Estimates for ideal, clean interfaces

According to estimated r²SCAN+rVV10, cubic LaNi$_{2}$(111) on top of cubic HfRu(110) has a work of separation of 3.13 J/m².

At the estimated r²SCAN+rVV10 level, fcc Ni(110) on top of monoclinic TaS$_{3}$(10$\bar{2}$) shows a work of separation of 2.19 J/m².

According to estimated r²SCAN+rVV10, fluorite-type NiSi$_{2}$(111) on top of cubic BAs(110) (remark: this method failed a lab check: work of separation) has a work of separation of 1.72 J/m².

At the estimated r²SCAN+rVV10 level, tetragonal TiAl(110) on top of B2 TbMg(100) shows a work of separation of 2.43 J/m².

At the estimated r²SCAN+rVV10 level, hexagonal Hf$_{5}$Si$_{3}$(10$\bar{1}$0) on top of bcc Cs(110) shows a work of separation of 0.85 J/m².

According to estimated r²SCAN+rVV10, orthorhombic W$_{2}$C(101) on top of hexagonal GaS(0001) (remark: this method failed a lab check: work of separation) has a work of separation of 1.18 J/m².

According to estimated r²SCAN+rVV10, hexagonal Ta$_{2}$GaC(0001) on top of cubic Li$_{2}$Se(111) (remark: this method failed a lab check: work of separation) has a work of separation of 1 J/m².

According to estimated r²SCAN+rVV10, cubic V$_{3}$Sb(110) on top of hexagonal Ru(0001) has a work of separation of 5.54 J/m².

At the estimated r²SCAN+rVV10 level, trigonal SiTe$_{2}$(0001) on top of hexagonal YCu$_{5}$(10$\bar{1}$0) shows a work of separation of 2.15 J/m².

According to estimated r²SCAN+rVV10, trigonal Ta$_{2}$C(01$\bar{1}$1) on top of cubic YPt$_{3}$(111) has a work of separation of 3.59 J/m².

At the estimated r²SCAN+rVV10 level, P63/mmc Lu(0001) on R-3m Ti8C5(01-15) shows a work of separation of 3.33 J/m².

According to estimated r²SCAN+rVV10, orthorhombic BaCeO$_{3}$(010) on top of cubic PbTiO$_{3}$(100) has a work of separation of 1.52 J/m².